Machine-learning estimates, not calculations

{"formula": "α-calcium difluoride", "case": "Hf-for-Ca substitution neighboring an In-for-Ca substitution (HfCa–InCa)", "xc": "ML-HSE06", "binding energy of the complex (Hf_Ca[+2] + In_Ca[+1] -> (Hf_Ca-In_Ca)[+3], positive = bound) [eV]": -0.54}
{"formula": "hafnium zirconate", "sg": "Pc", "case": "Mg-for-Hf substitution neighboring an O self-interstitial (Mg_Hf–O_i), chemically ordered alloy", "xc": "ML-predicted HSE06", "binding energy of the complex (Mg_Hf[0] + O_i[0] -> (Mg_Hf-O_i)[0], positive = bound) [eV]": 1.7}
{"formula": "SnO", "sg": "P4/nmm", "case": "N migration by the interstitial mechanism, tetragonal, charge 0", "xc": "ML-estimated r2SCAN", "migration barrier [eV]": 1.27}
{"formula": "alpha-quartz silicon(IV) oxide", "sg": "P3221", "case": "Ga-for-Si substitution neighboring a Sc-for-Si substitution (GaSi–ScSi)", "xc": "surrogate HSE06", "remark": "shallow levels aren't counted", "acceptor ionization energy (0/-1) [eV]": 1.52}
{"formula": "wurtzite beryllium monoxide", "case": "vacant Be site neighboring the Cr interstitial (Va_Be–Cr_i)", "xc": "estimated HSE06", "binding energy of the complex (neutral pair from neutral constituents, positive = bound) [eV]": 10.29}
{"formula": "indium gallium zinc oxide", "sg": "P2/m", "case": "P-for-Zn substitution neighboring a Si-for-Zn substitution (PZn–SiZn), chemically ordered alloy", "xc": "ML-estimated HSE06", "binding energy of the complex (P_Zn[+1] + Si_Zn[+2] -> (P_Zn-Si_Zn)[+3], positive = bound) [eV]": -0.33}
{"formula": "alpha-quartz GeO2", "sg": "P3121", "case": "interstitial Cr next to interstitial F", "xc": "surrogate HSE06", "binding energy of the complex (E_F at midgap, positive = bound) [eV]": 2.25}
{"formula": "gallium mononitride", "case": "Li-for-Ga substitution neighboring the C interstitial (Li_Ga–C_i)", "xc": "ML-predicted HSE06", "binding energy of the complex (Li_Ga[-2] + C_i[0] -> (Li_Ga-C_i)[-2], positive = bound) [eV]": 1.12}